{"compound": "monoclinic MoO2 (010) on a M'-ErTaO4 (11-1) substrate", "method": "ML-r2SCAN+rVV10 with HSE06 band edges", "remark": "this method failed a lab check; 4f levels left out", "EF − Ev at the interface [eV]": 3.17}